It is known that BaCdCl4 has an ML-estimated fundamental band gap of 5.48 eV.

"Cs3BiTe3","ML-estimated band gap","1.01 electron volts"

Re: ML-estimated band-gap energy of BSb0.7As0.3
It's 1.9 eV.

Parameter used for EuZrInS5 — ML-estimated band gap E_g: 1.50 eV

O10S3Zn3 is characterized by a room-temperature ML-estimated band gap energy of 5.61 electronvolts.

IIRC the ML-estimated band gap of Zn4O3 is around 2.4 electron volts.

The ML-estimated bandgap shown by GaHCl1.9Br0.1 is 5.54 eV.

ML-estimated band-gap energy [Cc AuCs3Nb2Se11] = 1.46 electron volts